{"compound": "P63/mmc MnSb(10-11) on a R-3m RbLaSe2(10-14) substrate", "method": "ML-r2SCAN+rVV10", "remark": "this method failed a lab check", "work of interfacial separation [J/m^2]": 0.85}
{"compound": "MnFe3B4", "space_group": "No. 25", "method": "ML-r²SCAN", "room-temperature resistivity [μΩ·cm]": 26.4}
{"compound": "Rh6NbRe2", "space_group": "C2/m", "method": "ML-r²SCAN", "plasma frequency [eV]": 4.43}
{"compound": "boron lanthanum oxynitride glass (B0.73La0.27O1.225N0.183)", "method": "ML-r2SCAN with HSE06's shift", "remark": "a learned potential made the glass; this method failed a lab check", "estimated E_Tauc [eV]": 5.39}
{"compound": "NaCaBeSi2O6F", "space_group": "No. 11", "method": "ML-HSE06 with spin-orbit coupling where it matters, averaged at 300 K, over all directions", "average hole effective mass (HSE06) [m₀]": 4.6}
{"compound": "ScSiTaO6", "space_group": "P42nm", "method": "ML-HSE06", "ε∞": 4.21}
{"compound": "Mg2SnSbP", "space_group": "No. 11", "method": "ML-r2SCAN+rVV10", "electron band mass [m₀]": 0.236}
{"compound": "Cd2Sn3Se8", "space_group": "Im-3m", "method": "ML-r2SCAN+rVV10", "estimated band gap [eV]": 0.31}
{"compound": "ZnScInS4", "space_group": "No. 74", "method": "ML-r²SCAN", "shear elastic modulus [GPa]": 34.6}
{"compound": "YV2Fe10", "space_group": "No. 71", "system": "(1 0 0) facet", "method": "ML-RPBE", "ΔE_H (RPBE) [eV]": -0.72}
{"compound": "Ni3PtO", "space_group": "No. 221", "method": "ML-r²SCAN", "room-temperature resistivity [μΩ·cm]": 33.0}
{"compound": "Cmc21 Ag2GeS3(100) on a Fm-3m Co2MnSn(111) substrate", "method": "ML-r2SCAN+rVV10", "remark": "this method failed a lab check", "work of interfacial separation [J/m^2]": 2.49}